{"compound": "WMoS4", "space_group": "Cmm2", "system": "S-site Si", "method": "ML-r2SCAN+rVV10 with HSE06 band edges", "remark": "further charges may be stable", "transition level above valence band (0/-1) [eV]": 0.49}